| Compound | Space group | Functional | Crystal binding energy relative to isolated atoms [eV atom⁻¹] |
|---|---|---|---|
| LiInI4 | P21/c | ML-r2SCAN+rVV10 | 2.54 |